Estimates, from a fitted model

Columns: ML-estimated modulus of compression [GPa]; ML-estimated formation energy [eV atom⁻¹]; ML-estimated volume per atom [Å³]; ML-estimated elastic modulus E [gigapascals]
In3V3Ce4O18 is 120, -2.92, 13.83, 133
Si0.95V0.05O2 is 52, -3.08, 12.94, 102
germanium diphosphide is 41.5, -0.11, 18.50, 76
LaRh4Si12 is 152, -0.52, 15.35, 197
SnAgGd is 69, -0.59, 23.9, 99
YLi is 29.7, 0.02, 27.2, 31.6
Sr3WNb0.75Ta0.25O8.5 is 101, -3.03, 13.43, 146
PbMgO3 is 139, -1.82, 12.03, 173
Fe2NbS2F7 is 41.1, -2.38, 15.02, 55
BaCa(TiO3)2 is 143, -3.45, 12.12, 216
FeZrP is 168, -1.11, 14.15, 269
CrTeO4 is 116, -1.68, 11.66, 196
YCu0.94Fe0.06 is 72, -0.17, 20.9, 90
Ag2BaSb2 is 50, -0.53, 26.7, 53
Si2P2O is 45.9, -1.02, 18.23, 79
Re2Eu2O7 is 185, -2.53, 12.40, 211
Zn3Al1.93Cr0.07Si6O18 is 151, -2.94, 12.41, 162
Tl1.9Cd0.1Mn2S7 is 31.1, -0.49, 23.1, 40.7
Al12ZrSi2C12 is 175, -0.33, 11.44, 274
FeCs6Sb3 is 14.0, -0.49, 44.5, 14.5
Pd2MgSe is 101, -0.72, 16.65, 81
PrCr3Co2O11 is 77, -2.02, 13.36, 93
Sr8As9 is 45.2, -1.18, 30.4, 59
Mg3As2Se8 is 32.4, -0.71, 24.9, 43.1